Pd₂PtY (space group Cmcm, no. 63)
functional: ML-r2SCAN
remark: probably metallic, and in good metals electrons carry most of the heat
κ_min: 0.716 W m-1 K-1

AlRu₂Sc₂Y₃Zn (space group P-62m, no. 189)
functional: ML-r2SCAN
remark: probably metallic, and in good metals electrons carry most of the heat
κ_min: 0.656 W m-1 K-1

AlAu₁₀GaIr₂ (space group P3m1, no. 156)
functional: ML-r2SCAN
remark: probably metallic, and in good metals electrons carry most of the heat
κ_min: 0.499 W m-1 K-1

Mo₂N₅Y (space group Pbam, no. 55)
functional: ML-r2SCAN
κ_min: 1.51 W m-1 K-1

Ag₇AuRh₅Zn₆ (space group Pmm2, no. 25)
functional: ML-r2SCAN
remark: probably metallic, and in good metals electrons carry most of the heat
κ_min: 0.783 W m-1 K-1

AlCu₂Ga₃Pd₂ (space group Cmmm, no. 65)
functional: ML-r2SCAN
remark: probably metallic, and in good metals electrons carry most of the heat
κ_min: 0.87 W m-1 K-1

MgPdSnTi (space group I-4m2, no. 119)
functional: ML-r2SCAN
remark: probably metallic, and in good metals electrons carry most of the heat
κ_min: 0.781 W m-1 K-1

Mg₂PdSn₂ (space group P4/mbm, no. 127)
functional: ML-r2SCAN
remark: probably metallic, and in good metals electrons carry most of the heat
κ_min: 0.510 W m-1 K-1

Au₃Mg₉Nb₄Ni₈ (space group P4/mmm, no. 123)
functional: ML-r2SCAN
remark: probably metallic, and in good metals electrons carry most of the heat
κ_min: 0.86 W m-1 K-1

Ag₆CaSn₂ (space group P4/mmm, no. 123)
functional: ML-r2SCAN
remark: probably metallic, and in good metals electrons carry most of the heat
κ_min: 0.466 W m-1 K-1

C₁₀H₁₂CuGe₂O₈S₂ (space group P2₁/c, no. 14)
functional: ML-r²SCAN+rVV10
κ_min: 0.92 W m-1 K-1

P₉Sc₆Th₈Ti₃Zr₄ (space group Fmm2, no. 42)
functional: ML-r2SCAN
remark: probably metallic, and in good metals electrons carry most of the heat
κ_min: 0.770 W m-1 K-1

Gd3NbO7 (space group Cmcm)
functional: ML-r2SCAN
κ_min: 1.25 W m-1 K-1

Ag₅Y₃Zn₆ (space group Immm, no. 71)
functional: ML-r2SCAN
remark: probably metallic, and in good metals electrons carry most of the heat
κ_min: 0.643 W m-1 K-1

O₃RuS (space group P-1, no. 2)
functional: ML-r2SCAN
κ_min: 1.00 W m-1 K-1

LaNdGe4Pd2 (space group Cmcm)
functional: ML-r2SCAN
remark: probably metallic, and in good metals electrons carry most of the heat
κ_min: 0.648 W m-1 K-1